Estimates for ideal, clean interfaces

- Fd-3m YIr2(110) on R-3 BiI3(01-12): surrogate r²SCAN+rVV10 (remark: this method failed a lab check: work of separation) interface separation energy 1.94 J m⁻²
- Cd(0001) on top of CrB-type YSi(010): surrogate r²SCAN+rVV10 (remark: this method has passed no lab check, and failed one on pairs that react) work of interfacial separation per unit area 1.54 J m⁻²
- tetragonal K2UO4(001) covered by cubic Co(111): surrogate r²SCAN+rVV10 (remark: this method failed a lab check: work of separation) interface separation energy 0.42 J m⁻²
- I4/mmm In(110) on P63/mmc Cd(10-11): surrogate r²SCAN+rVV10 interface separation energy 1.12 J m⁻²
- cubic Ni(111) covered by tetragonal Pt3Ge(101): surrogate r²SCAN+rVV10 interface separation energy 3.73 J m⁻²
- Pnma Cr3C(010) on Im-3m Nb(110): surrogate r²SCAN+rVV10 interface separation energy 5.33 J m⁻²
- monoclinic CoGe(110) covered by rhombohedral PdCoO2(01-15): surrogate r²SCAN+rVV10 interface separation energy 2.86 J m⁻²
- tetragonal NiF2(100) covered by rhombohedral InF3(10-14): surrogate r²SCAN+rVV10 interface separation energy 1.22 J m⁻²
- cubic Th(111) covered by hexagonal Ru(10-11): surrogate r²SCAN+rVV10 interface separation energy 4.39 J m⁻²
- rhombohedral TeO3(12-32) covered by cubic VTc(110): surrogate r²SCAN+rVV10 (remark: this method failed a lab check: work of separation) interface separation energy 5.32 J m⁻²
- orthorhombic Ca2SnO4(010) covered by cubic PbS(110): surrogate r²SCAN+rVV10 interface separation energy 1.31 J m⁻²
- cubic Cu2O(110) covered by cubic NbN(100): surrogate r²SCAN+rVV10 (remark: this method failed a lab check: work of separation) interface separation energy 1.58 J m⁻²
- NiAl(110) on top of MnP-type PtSi(011): surrogate r²SCAN+rVV10 (remark: this method has passed no lab check, and failed one on pairs that react) work of interfacial separation per unit area 2.44 J m⁻²
- TaN(10-11) (P-62m) covered by cubic Na(110): surrogate r²SCAN+rVV10 interface separation energy 1.25 J m⁻²
- cubic BAs(110) covered by tetragonal In(001): surrogate r²SCAN+rVV10 (remark: this method failed a lab check: work of separation) interface separation energy 1.23 J m⁻²
- Cd(0001) on ScB2(10−11) (aluminium diboride structure): surrogate r²SCAN+rVV10 (remark: this method has passed no lab check, and failed one on pairs that react) work of interfacial separation per unit area 1.56 J m⁻²
- Ce(001) on top of TaN(11−20) (ε-TaN type): surrogate r²SCAN+rVV10 (remark: this method has passed no lab check, and failed one on pairs that react) work of interfacial separation per unit area 3.03 J m⁻²
- hexagonal InGaO3(0001) covered by tetragonal YPO4(110): surrogate r²SCAN+rVV10 interface separation energy 0.78 J m⁻²
- cubic LuRh2(100) covered by cubic LuS(100): surrogate r²SCAN+rVV10 interface separation energy 2.72 J m⁻²
- hexagonal MgMoN2(0001) covered by cubic Au(111): surrogate r²SCAN+rVV10 (remark: this method failed a lab check: work of separation) interface separation energy 2.4 J m⁻²
- 4H SiC(10-10) covered by tetragonal AgGaSe2(103): surrogate r²SCAN+rVV10 interface separation energy 2.22 J m⁻²
- cubic FeRh(110) covered by tetragonal Gd2BiO2(101): surrogate r²SCAN+rVV10 interface separation energy 2.03 J m⁻²
- P63/mmc Mo2GaC(10-10) on P-3m1 Ag2F(01-11): surrogate r²SCAN+rVV10 interface separation energy 1.32 J m⁻²
- SiO2(001) (I-42d) covered by tetragonal ZrSiS(001): surrogate r²SCAN+rVV10 (remark: this method failed a lab check: work of separation) interface separation energy 1.23 J m⁻²